Estimated by a model fitted to DFT

{"compound": "corundum (alumina)", "system": "calcium atom occupying an aluminum lattice site neighboring a rhenium atom occupying an aluminum lattice site", "method": "ML-estimated HSE06", "binding energy Eb (neutral pair from neutral constituents, isolated defects minus complex) [eV]": 4.34}
{"compound": "α-quartz silica", "space_group": "No. 154", "system": "nitrogen atom occupying an oxygen lattice site neighboring an interstitial copper atom", "method": "surrogate HSE06", "binding energy Eb (p-type limit, EF = Ev, isolated defects minus complex) [eV]": -0.63}
{"compound": "monoclinic hafnium oxide", "system": "magnesium atom occupying a hafnium lattice site neighboring a rhenium atom occupying a hafnium lattice site", "method": "ML-HSE06", "binding energy Eb ((Mg_Hf–Re_Hf) (q = 0) formed from Mg_Hf (q = -2) + Re_Hf (q = +2), isolated defects minus complex) [eV]": 1.14}
{"compound": "HfZrO4 (HZO)", "space_group": "No. 7", "system": "gallium atom occupying a hafnium lattice site neighboring a lanthanum atom occupying a hafnium lattice site, ordered alloy phase", "method": "ML-predicted HSE06", "remark": "shallow levels aren't counted", "ε(−2/−4) − Ev [eV]": 5.46}
{"compound": "wurtzite aluminum nitride", "space_group": "No. 186", "system": "iron atom occupying an aluminum lattice site neighboring an yttrium atom occupying an aluminum lattice site", "method": "ML-predicted HSE06", "binding energy Eb ((Fe_Al–Y_Al) (q = +1) formed from Fe_Al (q = +1) + Y_Al (q = 0), isolated defects minus complex) [eV]": 0.23}
{"compound": "YF3 (yttrium fluoride)", "space_group": "No. 62", "system": "As_i migration, orthorhombic, q = -1", "method": "ML-predicted r2SCAN", "migration barrier [eV]": 0.64}
{"compound": "In2O3", "space_group": "Ia-3", "system": "Mn migration by the interstitial mechanism, bixbyite, charge +1", "method": "estimated HSE06", "migration barrier [eV]": 0.78}
{"compound": "Ge", "space_group": "Fd-3m", "system": "Se migration by the interstitial mechanism, diamond-cubic, charge +2", "method": "ML-predicted r2SCAN", "migration barrier [eV]": 1.44}
{"compound": "rutile (titanium dioxide)", "system": "sulfur atom occupying an oxygen lattice site neighboring an interstitial manganese atom", "method": "ML-HSE06", "remark": "shallow levels aren't counted", "ε(+5/+3) − Ev [eV]": 1.46}
{"compound": "Si2N2O (disilicon dinitride oxide)", "space_group": "No. 36", "system": "diffusion of the Te_N-V_N complex, orthorhombic, q = +2", "method": "surrogate r2SCAN", "migration barrier [eV]": 4.48}
{"compound": "diamond cubic silicon", "space_group": "No. 227", "system": "tin substitutional neighboring an interstitial manganese atom", "method": "ML-estimated HSE06", "remark": "shallow levels aren't counted", "ε(+2/+1) − Ev [eV]": 0.34}
{"compound": "La2O3", "space_group": "P-3m1", "system": "Te migration by the interstitial mechanism, hexagonal, charge 0", "method": "ML-predicted r2SCAN", "migration barrier [eV]": 0.7}
{"compound": "CuAu-I ordered InGaAs2", "space_group": "P-4m2", "system": "C on In's site next to Ge on Ga's site, an ordered alloy", "method": "ML-predicted HSE06", "binding energy Eb ((C_In–Ge_Ga) (q = +1) formed from C_In (q = +1) + Ge_Ga (q = +1) + e⁻, isolated defects minus complex) [eV]": -0.17}
{"compound": "zinc-blende ZnSe", "space_group": "F-43m", "system": "Lu on Zn's site next to interstitial H", "method": "ML-HSE06", "remark": "shallow levels aren't counted", "Ec − ε(+2/0) [eV]": 1.25}
{"compound": "cubic calcium fluoride", "system": "aluminum atom occupying a calcium lattice site neighboring a gallium atom occupying a calcium lattice site", "method": "ML-predicted HSE06", "remark": "shallow levels aren't counted", "ε(+2/0) − Ev [eV]": 6.7}
{"compound": "β-gallium oxide", "system": "rhenium atom occupying a gallium lattice site neighboring an interstitial hydrogen atom", "method": "ML-predicted HSE06", "binding energy Eb ((Re_Ga–H_i) (q = +4) formed from Re_Ga (q = +3) + H_i (q = +1), isolated defects minus complex) [eV]": -1.06}